{"compound": "Mg6Al3PO13", "space_group": "P-3", "method": "ML-r²SCAN", "ion-clamped dielectric constant (r²SCAN)": 2.81}
{"compound": "CaHo2GaSnAu10", "space_group": "Cmmm", "method": "ML-r²SCAN", "plasma frequency [eV]": 4.47}
{"compound": "β-tungsten", "system": "dilute-limit Cu incorporation", "method": "ML-r²SCAN", "enthalpy of dissolution of the solute from its elemental form [eV]": 1.23}
{"compound": "Ce(001) coating on ZrO2(111) (baddeleyite structure)", "method": "ML-r²SCAN+rVV10 with HSE06 band edges", "Schottky barrier Φn [eV]": 0.75}
{"compound": "Hf3Al3Ge4", "space_group": "P-31m", "method": "ML-r²SCAN", "bulk elastic modulus [GPa]": 116}
{"compound": "non-crystalline Ga4Te37Se59", "method": "ML-r²SCAN with HSE06's shift", "remark": "a learned potential made the glass; this method failed a lab check", "predicted Tauc gap [eV]": 0.79}
{"compound": "K3Li6GaSi3O12", "space_group": "Pna21", "system": "K_Ga center, defect formation energy minimized over growth conditions", "method": "ML-r²SCAN with HSE06 band edges", "remark": "further charges may be stable", "formation energy for EF in the middle of the band gap [eV]": 2.41}
{"compound": "In23MoAs8Te24", "space_group": "Cm", "method": "ML-G0W0 with spin-orbit coupling", "predicted electronic band gap [eV]": 0.70}